Estimated by a model fitted to DFT

ML-estimated r2SCAN+rVV10 predicts that a MoP(0001) (P-6m2)/NiSi2(111) (Fm-3m) junction has a work of separation of 4.3 J/m².
ML-estimated r2SCAN+rVV10 gives Pbcn Mo2C(101) on I4/mmm TiH2(101) a work of separation of 3.1 J/m².
ML-estimated r2SCAN+rVV10 gives a PdTe2(0001) (P-3m1)/TmAu(110) (Pm-3m) junction a work of separation of 1.98 J/m².
ML-estimated r2SCAN+rVV10 predicts that P63/mmc BN(0001) on Pnma BaBr2(101) has a work of separation of 0.23 J/m².
ML-estimated r2SCAN+rVV10 predicts that P-421m BaS3(001) on I-42m Zr3GeO8(001) has a work of separation of 0.66 J/m².
ML-estimated r2SCAN+rVV10 gives a Nb2AlC(10-10) (P63/mmc)/ZrN(100) (Fm-3m) junction a work of separation of 1.61 J/m².
ML-estimated r2SCAN+rVV10 predicts that Cr(110) on a B-ended MoB2(0001) substrate (remark: this method has passed no lab check, and failed one on pairs that react) has a work of separation of 4.84 J/m².
ML-estimated r2SCAN+rVV10 predicts that a Ta2Si(101) (I4/mcm)/SrMg2As2(0001) (P-3m1) junction (remark: this method failed a lab check: work of separation) has a work of separation of 1.84 J/m².
ML-estimated r2SCAN+rVV10 gives a Co(111) (Fm-3m)/InTe(100) (Fm-3m) junction a work of separation of 1.84 J/m².
ML-estimated r2SCAN+rVV10 predicts that R-3m SrCN2(01-12) on F-43m BN(110) has a work of separation of 0.75 J/m².
ML-estimated r2SCAN+rVV10 gives Pd(001) on a MoB2(10−14) substrate (remark: this method has passed no lab check, and failed one on pairs that react) a work of separation of 3.97 J/m².
ML-estimated r2SCAN+rVV10 predicts that a Ga(001) (Cmce)/Mg3Sb2(0001) (P-3m1) junction (remark: this method failed a lab check: work of separation) has a work of separation of 1.1 J/m².